# Machine-learning estimates for real and hypothetical materials

Task: estimate the ML-r²SCAN result for the neutral Al vacancy in FeAl2Ge [No. 63] (under aluminum-rich conditions).
Answer: change in total magnetization -0.01 μB

Task: estimate the ML-r²SCAN result for the neutral Lu vacancy in Lu6Co4B8W3 [No. 115] (under lutetium-rich conditions).
Answer: change in total magnetization 0.01 μB

Task: estimate the ML-r²SCAN result for the neutral Se vacancy in La4O4Se3 [No. 38] (under selenium-rich conditions).
Answer: change in total magnetization -0.02 μB

Task: estimate the ML-r²SCAN result for a neutral Y vacancy in Y3RhIn5 [P-62m] (Y-rich).
Answer: change in total magnetization 0.00 μB